These calculated values have been blurred a little, so none is exact

1. monoclinic HfO2, C on O's site next to Sr on Hf's site: approximate HSE06 (remark: the host may rearrange around C_O–Sr_Hf(+1)) binding energy of the pair in charge state +1 2.15 eV
2. wurtzite AlN, S atom occupying a N site beside a Be_Al substitution: approximate HSE06 binding energy (positive if they attract) (between neutral defects) 5.44 eV
3. α-quartz SiO2 [P3221], C on the Si sublattice and substitutional Mg on the Si site side by side: approximate HSE06 (remark: C_Si–Mg_Si can rearrange into a lower defect) transition level above valence band (-1/-2) 2.82 eV
4. α-Al2O3 [R-3c], vacancy on the Al site beside Ca substituting for Al: approximate HSE06 (remark: Ca_Al–v_Al(0) can rearrange into a lower defect; Ca_Al–v_Al can rearrange into a lower defect; the host may rearrange around v_Al(+1); v_Al can rearrange into a lower defect) binding energy (attraction positive) for Ca_Al(-1) + v_Al(+1) → Ca_Al–v_Al(0) 1.5 eV
5. 4H-SiC, Ti-on-Si substitution in the first coordination shell of one Cl atom in place of a host C atom: approximate HSE06 +1/0 thermodynamic level below the CBM 0.14 eV
6. diamond cubic Si [Fd-3m], Ga_Si-Si_i pair: approximate HSE06 (remark: Ga_Si–Si_i(+1) has rearranged away from the named sites) binding energy at E_F = mid-gap 1.58 eV